Estimates for ideal, clean interfaces

ML-r²SCAN+rVV10 predicts that a nickel monosilicide (011)/magnesium bromide (0001) junction (remark: this method failed a lab check: work of separation) has a work of separation W_sep of 0.25 J/m2. ML-r²SCAN+rVV10 gives a tantalum(110)/V3B2(100) junction a work of separation W_sep of 5.69 J/m2. ML-r²SCAN+rVV10 predicts that a Sr3SiO(010)/calcium molybdate (001) junction has a work of separation W_sep of 1 J/m2. ML-r²SCAN+rVV10 predicts that P63mc KSnAs(10-10) on P4/nmm LaOF(001) has a work of separation W_sep of 0.73 J/m2. ML-r²SCAN+rVV10 predicts that a LiGa(100)/Sr2Nb5O9(001) junction has a work of separation W_sep of 1.64 J/m2. ML-r²SCAN+rVV10 predicts that I4/m Ta4N5(001) on Fm-3m ScN(100) (remark: this method failed a lab check: work of separation) has a work of separation W_sep of 2.15 J/m2. ML-r²SCAN+rVV10 gives a Nb3Au(110)/trigonal silica(10-10) junction (remark: this method failed a lab check: work of separation) a work of separation W_sep of 3.45 J/m2. ML-r²SCAN+rVV10 predicts that a hexagonal niobium nitride (10-10)/copper aluminum ditelluride (110) junction (remark: this method failed a lab check: work of separation) has a work of separation W_sep of 0.73 J/m2. ML-r²SCAN+rVV10 gives Pm-3m LiTl(100) on Fm-3m Co2FeAl(111) a work of separation W_sep of 2.5 J/m2. ML-r²SCAN+rVV10 gives Pm-3m NbRh3(110) on R-3m CuAlO2(01-12) (remark: this method failed a lab check: work of separation) a work of separation W_sep of 1.59 J/m2. ML-r²SCAN+rVV10 gives Pmmn Ag3Sn(001) on R-3m CaGa2As2(10-14) (remark: this method failed a lab check: work of separation) a work of separation W_sep of 0.94 J/m2. ML-r²SCAN+rVV10 predicts that a HfMo2(100)/Cs2HgO2(001) junction (remark: this method failed a lab check: work of separation) has a work of separation W_sep of 1.41 J/m2. ML-r²SCAN+rVV10 predicts that a strontium(0001)/thallium indium ditelluride (100) junction (remark: this method failed a lab check: work of separation) has a work of separation W_sep of 1.27 J/m2. ML-r²SCAN+rVV10 predicts that a barium zinc fluoride (010)/RbLaS2(0001) junction has a work of separation W_sep of 0.19 J/m2. ML-r²SCAN+rVV10 gives Fm-3m Cu(111) on R-3m NaN3(01-12) (remark: this method failed a lab check: work of separation) a work of separation W_sep of 0.5 J/m2. ML-r²SCAN+rVV10 gives a titanium monoboride (210)/hexagonal cobalt(10-10) junction a work of separation W_sep of 4.75 J/m2.